At the ML-r2SCAN meta-GGA level, CoCu₃Ge₈Mg₄ (Pmma) shows an RMS Fermi velocity of 6.54 ×10⁵ m/s.
At the ML-r2SCAN meta-GGA level, AlAu₂Ba (Pnma) shows an RMS Fermi velocity of 4.64 ×10⁵ m/s.
At the ML-r2SCAN meta-GGA level, Ca₂Co₅SbZn₂ (P4/mbm) shows an RMS Fermi velocity of 2.71 ×10⁵ m/s.
At the ML-r²SCAN+rVV10 level, Ba₆N₂P (R3̄) shows an RMS Fermi velocity of 2.28 ×10⁵ m/s.